amorphous silicon titanium oxynitride (Ti/(Si+Ti) = 0.17, N/(N+O) = 0.08); ML-DFT-HSE06 (remark: a learned potential made the glass); estimated electronic band gap taking tail states into account 3.8 eV